Read every value below as a machine-learned estimate of what the stated method would give, not as a calculation or measurement. Some random noise has been added.

Note that the ML-predicted DFT (r2SCAN) work of separation (relaxed separated slabs minus the joined interface, per unit area, with the impurity on its preferred side) for Sb(0001) in contact with C54-type TiSi2(111) across an interface containing 11.6 atoms/nm² of Al (remark: not checked against measurements) is 0.7 J/m^2.
Here the binding energy (positive if they attract) (between neutral defects) for a nearest-neighbor $\mathrm{S_{Si}}$–$\mathrm{F_{Si}}$ pair in diamond cubic Si is given by ML-predicted hybrid DFT (HSE06) as 2.33 eV.
For a substitutional Sn atom at the interface of YPt3 on Ge(111) (remark: an idealized interface), the interfacial segregation energy expected from ML-predicted DFT (r2SCAN) is -0.3 eV.
Applied to the Cu interstitial complexed with a C-for-Si substitution in zinc-blende Si0.5Ge0.5 (alloy in an ordered configuration), ML-predicted hybrid DFT (HSE06) gives the binding energy (positive if they attract) (between neutral defects) as about -0.1 eV.
Here the work of separation after relaxation for Bi(0001) on Sc-terminated ScB2(0001) with N at a coverage of 1.57 ML where the two meet (remark: not checked against measurements) is given by ML-predicted DFT (r2SCAN) as 0.8 J/m^2.
For baddeleyite-type HfO2(-111) coated with Au(001), with 6.9e14 C atoms per square centimetre at the boundary (remark: this method failed a lab check: a work of adhesion's change between two substrates), the ML-predicted r2SCAN+rVV10 relaxed separation energy per unit area is 0.80 J/m^2.
According to ML-predicted DFT (r2SCAN), the segregation energy per atom (most stable interface position minus a position inside the semiconductor) for Al substituting for Si at the plane of contact between amorphous HfTiO4 and Si(100) (remark: an idealized interface; a learned potential made the glass) equals -0.77 eV.
The short answer is that the ML-predicted DFT (r2SCAN) bulk-to-interface segregation energy for the MoN/Si(100) interface with a single Zn interstitial (remark: an idealized interface) is -1.6 eV.
For an interstitial Na atom next to a Mo dopant on a Ge site in rutile germanium dioxide (P4_2/mnm, #136), the E_bind (neutral pair from neutral constituents, isolated defects minus complex) expected from ML-predicted hybrid DFT (HSE06) is 2.59 eV.
The ML-predicted hybrid DFT (HSE06) functional places the neutral-pair binding energy for the F adatom in the first coordination shell of an extra S atom on the monolayer in single-layer MoSe2 at 1.0 eV.
Within the ML-predicted r2SCAN+rVV10 approximation, the relaxed interfacial work of separation for Sn(100) on Mo-terminated Mo2B(001) with Ti impurities at 8.2e14 cm⁻² trapped beneath the film (remark: this method has passed no lab check, and failed one on pairs that react) takes the value about 3.37 J/m^2.
Property: segregation energy; system: W at an interstitial site placed at the amorphous Ba0.8La0.2O1.1-on-Si(100) interface (remark: an idealized interface; a learned potential made the glass); ML-predicted DFT (r2SCAN) value: -1.3 eV.
ML-predicted hybrid DFT (HSE06) complex binding energy for neutral defects (positive if bound) for interstitial Mn next to interstitial Sc in diamond cubic Si (Fd-3m): 1.1 eV.
For reference, the ML-predicted hybrid DFT (HSE06) binding energy (positive if they attract) (between neutral defects) for Bi on As's site next to C on In's site in CuAu-I ordered InGaAs2 (P-4m2, an ordered alloy) is 0.92 eV.
Checked the ML-predicted hybrid DFT (HSE06) binding energy E_b for neutral defects (positive = bound) for a defect pair of scandium on the silicon site and sodium on the germanium site (Sc_Si–Na_Ge) in zinc blende SiGe (long-range-ordered alloy) and got 3.0 eV.
Checked the ML-predicted hybrid DFT (HSE06) E_bind (isolated defects minus complex) for neutral pair from neutral constituents for the hydrogen-carbon pair (H_i–C_P) in gallium monophosphide and got 2.6 eV.
Turning to the N-on-Se substitution with Ni substituting for W as its nearest neighbour in single-layer WSe2, the ML-predicted hybrid DFT (HSE06) binding energy (cost of moving the two defects far apart, all species neutral) amounts to about 0.55 eV.
